Estimates for ideal, clean interfaces

According to surrogate r2SCAN+rVV10, the interface between bismuth (0001) and Si-terminated trimolybdenum silicide (110) (remark: this method has passed no lab check, and failed one on pairs that react) has a reversible work per unit area to separate the interface into two free surfaces of 1.01 J/m².
According to surrogate r2SCAN+rVV10, the tantalum nitride (10-11) [P-6m2]/zirconium monogermanide (001) interface has a work per unit area to separate the interface into two free surfaces of 3.49 J/m².
At the surrogate r2SCAN+rVV10 level, the LuPd (111)/PZT 50/50 (110) [perovskite (100)] interface (remark: this method failed a lab check: work of separation) shows a work per unit area to separate the interface into two free surfaces of 2.48 J/m².
At the surrogate r2SCAN+rVV10 level, the Nb3Au (110)/rhodium(III) oxide (001) interface (remark: this method failed a lab check: work of separation) shows a work per unit area to separate the interface into two free surfaces of 5.49 J/m².
According to surrogate r2SCAN+rVV10, the gallium phosphide (100)/strontium titanate (100) interface has a work per unit area to separate the interface into two free surfaces of 1.37 J/m².
At the surrogate r2SCAN+rVV10 level, Zr(0001) on BeAl2O4(101) (olivine structure) (remark: this method failed a lab check: a work of adhesion's change between two substrates) shows a reversible work per unit area to separate the interface into two free surfaces of 2.27 J/m².
At the surrogate r2SCAN+rVV10 level, the interface between tungsten (110) and sodium oxide (111) (remark: this method failed a lab check: a work of adhesion's change between two substrates) shows a reversible work per unit area to separate the interface into two free surfaces of 0.53 J/m².
At the surrogate r2SCAN+rVV10 level, Ce(001) on MgF2(110) (rutile structure) (remark: this method failed a lab check: a work of adhesion's change between two substrates) shows a reversible work per unit area to separate the interface into two free surfaces of 0.83 J/m².